Estimates for ideal, clean interfaces

## V2AlC (0001)/K2Pt (110)
surrogate r2SCAN+rVV10 results
remark: this method failed a lab check: work of separation
work of separation per unit area: 1.83 J/m²